Estimated by a model fitted to DFT

compound; functional; remark; interfacial work of separation [J/m²]
P-31c Ti6O(0001) on Pm-3m Pd3Sn(111); ML-predicted r2SCAN+rVV10; -; 4.55
copper monotelluride (001) (Pmmn) grown on AuZn(100) (Pm-3m); ML-predicted r2SCAN+rVV10; -; 1.02
P6/mmm LaCu2(0001) on P-3m1 Sb2Te(0001); ML-predicted r2SCAN+rVV10; -; 1.75
AuSn4(010) (Ccce) grown on strontium cyanamide (01-12) (R-3m); ML-predicted r2SCAN+rVV10; this method failed a lab check: work of separation; 0.46
strontium titanate (100) (Pm-3m) grown on calcium hydride bromide (001) (P4/nmm); ML-predicted r2SCAN+rVV10; -; 0.4
cerium(001) on top of orthorhombic perovskite-type yttrium orthoaluminate (001); ML-predicted r2SCAN+rVV10; this method failed a lab check: a work of adhesion's change between two substrates; 1.94
tin(100) on top of Zr-terminated aluminium diboride-type zirconium diboride (0001); ML-predicted r2SCAN+rVV10; this method has passed no lab check, and failed one on pairs that react; 3.28
titanium(0001) on top of alumina(100) (β-gallia type); ML-predicted r2SCAN+rVV10; this method failed a lab check: a work of adhesion's change between two substrates; 1.28
titanium(0001) on top of orthorhombic perovskite-type yttrium orthoaluminate (100); ML-predicted r2SCAN+rVV10; this method failed a lab check: a work of adhesion's change between two substrates; 2.5
YCo5(0001) (P6/mmm) grown on Bi3Se4(0001) (R-3m); ML-predicted r2SCAN+rVV10; -; 2.28
iridium oxide (100) (P42/mnm) grown on lead(111) (Fm-3m); ML-predicted r2SCAN+rVV10; -; 1.85
cobalt aluminide (110) on top of silica(101) (α-cristobalite type); ML-predicted r2SCAN+rVV10; this method failed a lab check: a work of adhesion's change between two substrates; 0.33